Source of all values: a machine-learned model estimating the named method's output, not calculations or measurements. Some random noise has been added.

Our surrogate r2SCAN estimate of the relaxed work of adhesion for Pt(001) on Li2O(110) (antifluorite structure) with O at 1/4 monolayer coverage where the two meet (remark: not checked against measurements) is 1.17 J/m².
For reference, the surrogate HSE06 neutral-state binding energy for the Mn interstitial in the first coordination shell of a vacant Se site in WSe2 (P63/mmc) is 2.3 eV.
Q: What is the surrogate r2SCAN+rVV10 work of separation (relaxed separated slabs minus the joined interface, per unit area, with the impurity on its preferred side) for the In(101)/TaN(110) (rock salt structure) junction incorporating a sheet density of 1.2e15 Zr atoms per cm² (remark: this method has passed no lab check, and failed one on pairs that react)? A: 2.92 J/m2.
For a complex of Al on the Hf sublattice and B at a site normally held by Hf at nearest-neighbour separation in HfO2 (Pca21) (remark: all defects neutral), surrogate HSE06 gives the pairwise binding energy as about 0.8 eV.
Surrogate HSE06 binding energy (neutral pair relative to its separate neutral parts, positive if bound) for the Li-on-In substitution as a nearest neighbour of Cl substituting for As in In0.5Ga0.5As, with In and Ga in alternate (001) planes (the real alloy is mostly random): 2.38 eV.
